{"compound": "Sb₂Te₃(0001) (R3̄m)/CsS(011) (Immm) heterojunction", "method": "ML-r2SCAN+rVV10 with HSE06 band edges", "valence band lineup (Sb₂Te₃ measured from CsS) [eV]": -0.01}
{"compound": "Cr₂O₃(101̄1) (R3̄c)/MgO(100) (Fm3̄m) heterojunction", "method": "ML-r2SCAN+rVV10 with HSE06 band edges", "valence band lineup (Cr₂O₃ measured from MgO) [eV]": 0.67}
{"compound": "Al1 In3 Sb4", "space_group": "P4̄3m", "system": "(210) slab, from the bulk band edges", "method": "ML-r2SCAN+rVV10", "IP [eV]": 4.64}
{"compound": "amorphous Nb₀.₇₅Ta₀.₁₁La₀.₀₈Si₀.₀₆O₂.₃₉", "method": "ML-r2SCAN with HSE06's shift", "remark": "a learned potential made the glass; this method failed a lab check", "predicted Tauc-plot optical bandgap [eV]": 4.25}
{"compound": "HgIn3C2", "space_group": "Pmma", "system": "neutral Hg vacancy, Hg-rich", "method": "ML-DFT (r2SCAN)", "formation energy [eV]": 0.57}
{"compound": "Cd5Cr3O12Cl", "space_group": "P63", "system": "at 300 K", "method": "ML-r2SCAN+U", "κ_lat without phonon-isotope scattering [W/(m K)]": 1.14}
{"compound": "NdZn(100) (Pm3̄m) deposited on Pb₂ZrTiO₆(110) (I4mm) [perovskite (100)]", "method": "ML-r2SCAN+rVV10", "remark": "this method failed a lab check", "interface separation energy [J/m^2]": 2.57}
{"compound": "Lu₂O₃ (lutetia)", "space_group": "Pbcn", "system": "(010) slab", "method": "ML-DFT (r2SCAN)", "IP [eV]": 5.14}
{"compound": "V(110) bonded to B-type pentoxide-type Ta₂O₅(111)", "method": "ML-r2SCAN+rVV10", "remark": "this method failed a lab check", "work of interfacial separation per unit area [J/m^2]": 2.73}
{"compound": "In2 O5 P1", "space_group": "P1̄", "system": "interstitial hydrogen (Hᵢ)", "method": "ML-DD-RSH-CAM", "remark": "further charges may be stable", "E(0/−1) - E_VBM [eV]": 4.12}
{"compound": "C1 Ge1 Mn1 V1 Zn1", "space_group": "Pnma", "method": "ML-DFT (r2SCAN)", "shear modulus G [GPa]": 70}
{"compound": "Mg2 S1 Te1", "space_group": "I4̄2d", "system": "(001) slab, from the bulk band edges", "method": "ML-r2SCAN+rVV10", "IP [eV]": 6.56}
{"compound": "Cu3 Ni3 Sn4 Sr2", "space_group": "P4/mmm", "system": "(001) slab", "method": "ML-DFT (r2SCAN)", "work function [eV]": 2.13}
{"compound": "Co5 Fe4", "space_group": "I4/mmm", "system": "(301) slab", "method": "ML-RPBE", "E_ads(H) from RPBE [eV]": -0.46}
{"compound": "amorphous SiO₂–HfO₂ dielectric stack incorporating a layer of La–Tm–O with cation fractions of 50% La and 50% Tm", "method": "ML-DFT (r2SCAN)", "remark": "a learned potential made the glass; this method failed a lab check; the HfO2 is largely crystalline", "change in threshold voltage [V]": -0.456}
{"compound": "AlGaN₂(0001̄) contacted by WB₂", "method": "ML-r2SCAN with HSE06 band edges", "remark": "this method failed a lab check", "n-type Schottky barrier height [eV]": 0.89}
{"compound": "amorphous Si67Y33 oxynitride with 26% N", "method": "an ML model of a learned potential", "volumetric mass density [g/cm3]": 3.53}
{"compound": "β-Al1.5Ga0.5O3/β-Al1.25In0.5Ga0.25O3 on β-Ga2O3(010)", "method": "an ML model of a dielectric-dependent hybrid + spin-orbit coupling", "remark": "this method failed a lab check", "valence band lineup (β-Al₁.₅Ga₀.₅O₃ measured from β-Al₁.₂₅In₀.₅Ga₀.₂₅O₃) [eV]": 0.03}
{"compound": "Co1 N2 Na1 Sr2", "space_group": "P4₂/mnm", "method": "ML-DFT (r2SCAN)", "electron effective mass m* [m0]": 0.95}
{"compound": "amorphous Al₀.₄Bi₀.₂₈La₀.₂₂Si₀.₁O₁.₅₅", "method": "ML-r2SCAN+rVV10", "remark": "a learned potential made the glass", "Young modulus [GPa]": 75}
{"compound": "Mg1 Pt2", "space_group": "Pnma", "system": "neutral platinum vacancy (V(Pt)), in the platinum-rich limit", "method": "ML-DFT (r2SCAN)", "formation energy [eV]": 1.05}
{"compound": "Ca1 Ge2 Mg1 O6", "space_group": "C2/c", "system": "lithium atom occupying a magnesium lattice site (Li(Mg))", "method": "ML-DD-RSH-CAM", "remark": "further charges may be stable", "E(0/−1) - E_VBM [eV]": 2.58}
{"compound": "Co (cobalt)", "space_group": "P6₃/mmc", "system": "dilute limit of Mo doping", "method": "ML-DFT (r2SCAN)", "solution energy referenced to the solute's elemental chemical potential [eV]": 0.48}
{"compound": "AgSbS₂ (silver antimony sulfide)", "space_group": "R3̄m", "system": "temperature: 300", "method": "ML-r2SCAN+rVV10", "Tr(κL)/3 of the isotopically pure material at 300 K (BTE, r2SCAN functional) [W/(m K)]": 1.03}